Task: estimate the ML-RPBE result for the yttrium orthoaluminate perovskite (010) surface.
Answer: ΔE_N (RPBE) 1.92 eV

Q: What does ML-r2SCAN+rVV10 give for the Ge4As2Te7(0001) [R-3m]/Nb2Se(001) [C2/m] interface (remark: this method failed a lab check)?
A: The work of separation W_sep is 0.64 J m⁻².

Task: estimate the ML-r2SCAN result for Cu and Pd on each other's sites in CuPdGe (space group P-62m) (charge: 0).
Answer: defect formation energy E_form of a closely spaced antisite pair 0.27 eV

Q: What does ML-r2SCAN+rVV10 with HSE06 band edges give for Fd-3m Ge(100) on F-43m BAs(110)?
A: The valence band offset of Ge with respect to BAs is 0.39 eV.

Q: What does ML-r2SCAN+rVV10 with HSE06 band edges give for a MoB2(10-14) [R-3m] contact on BeF2(01-11) [P3121], fit 2 (remark: this method failed a lab check)?
A: The φ_Bn is 3.90 eV.

Task: estimate the ML-r2SCAN result for tetragonal Ru9Au2Al (space group P4/mmm).
Answer: bulk modulus 261 GPa

Task: estimate the ML-r2SCAN+rVV10 result for orthorhombic NbReSn2GeO12 (space group P212121).
Answer: estimated VBM–CBM gap 2.57 eV

Q: What does ML-r2SCAN+rVV10 give for the (010) surface of Ca2Co4Ni3Ir10 (space group C2/m)?
A: The vacuum work function is 4.29 eV.